Estimated by a model fitted to DFT

monoclinic ZrO2, Re_Zr-W_Zr complex by estimated HSE06 (remark: shallow levels aren't counted) => thermodynamic +3/+2 level above the valence band 2.8 eV
zinc-blende InP, complex of P replacing an In atom and substitutional Sr on the In sublattice by ML-estimated HSE06 (remark: shallow levels aren't counted) => ε(+1/0) − E_V 1.27 eV
cubic Sc2O3, boron substituting for scandium next to a carbon atom at an interstitial site by surrogate HSE06 (remark: shallow levels aren't counted) => (-2/-3) level measured from the valence band maximum 5.61 eV
germanium, Ga_Ge-C_i complex by ML-HSE06 (remark: shallow levels aren't counted) => thermodynamic 0/-1 level above the valence band 0.49 eV
theta-Al2O3, germanium at an aluminum site paired with a hydrogen interstitial by ML-predicted HSE06 (remark: shallow levels aren't counted) => E(0/-2) − E_VBM 5.9 eV
HfO2 (Pca21), complex of As at an O site and a Hf vacancy by ML-HSE06 (remark: shallow levels aren't counted) => transition level above valence band (+1/-1) 2.67 eV
beta-Si3N4, Ti on Si's site next to interstitial Cr by surrogate HSE06 (remark: shallow levels aren't counted) => transition level above valence band (-1/-2) 5.18 eV
hexagonal GaN, Re_Ga-H_i pair by surrogate HSE06 (remark: shallow levels aren't counted) => transition level above valence band (+2/+1) 1.57 eV
rhombohedral LaAlO3, Mg_Al-W_Al pair by surrogate HSE06 (remark: shallow levels aren't counted) => transition level above valence band (+1/0) 3.6 eV
bixbyite In2O3, Mo on In's site next to interstitial Cr by ML-HSE06 (remark: shallow levels aren't counted) => energy of the +3/+2 transition above the valence band top 1.75 eV
wurtzite AlN, substitutional Hf on the Al sublattice next to interstitial Cr by ML-HSE06 (remark: shallow levels aren't counted) => +1/0 level, VBM-referenced 4.43 eV
hafnon, HfSiO4, B_Hf-Ge_Si complex by surrogate HSE06 (remark: shallow levels aren't counted) => +2/+1 ionization level above the VBM 0.17 eV
wurtzite ZnO (P63mc), Mn_Zn-Na_Zn complex by ML-HSE06 (remark: shallow levels aren't counted) => transition level for +2/+1 relative to the VBM 0.3 eV
zinc-blende ZnS (F-43m), Cd_Zn-Mo_Zn complex by estimated HSE06 (remark: shallow levels aren't counted) => transition level above valence band (+1/0) 1.87 eV
diamond cubic Si (Fd-3m), Se on Si's site next to interstitial Na by ML-estimated HSE06 (remark: shallow levels aren't counted) => +1/0 ionization level above the VBM 1.06 eV
bixbyite Y2O3, Ni atom at an interstitial site beside an As_Y substitution by ML-HSE06 (remark: shallow levels aren't counted) => (+4/+3) level measured from the valence band maximum 1.28 eV
tungstenite (WS2) (P63/mmc), W vacancy immediately neighbouring Mn at an interstitial site by ML-estimated HSE06 (remark: shallow levels aren't counted) => location of ε(+1/0) above the valence band edge 0.22 eV
crystalline InGaZnO4, with Ga and Zn ordered in rows, first-neighbour pair formed by a single As atom replacing In and Li at a site normally held by Zn by estimated HSE06 (remark: shallow levels aren't counted) => transition level above valence band (+1/-1) 2.83 eV
diamond, Bi on C's site next to Si on C's site by estimated HSE06 (remark: shallow levels aren't counted) => 0/-1 ionization level above the VBM 3.56 eV
rutile GeO2, extra Fe atom between lattice sites immediately neighbouring N on the O sublattice by ML-estimated HSE06 (remark: shallow levels aren't counted) => ε(+3/+2) − E_V 0.52 eV
wurtzite BeO, B_Be-Cu_Be complex by ML-HSE06 (remark: shallow levels aren't counted) => -4/-5 level, VBM-referenced 9.39 eV
HfZrO4 (Pc), Ca on Zr's site next to Li on Hf's site, an ordered alloy by surrogate HSE06 (remark: shallow levels aren't counted) => transition level above valence band (+1/0) 0.73 eV
4H-SiC, nearest-neighbour pair of one Ni atom in an interstitial position and P on the C sublattice by surrogate HSE06 (remark: shallow levels aren't counted) => transition level above valence band (+2/+1) 0.53 eV
monoclinic Ga2O3, complex of N in place of one O atom and a Ni_i interstitial by ML-estimated HSE06 (remark: shallow levels aren't counted) => +3/+2 level, VBM-referenced 0.96 eV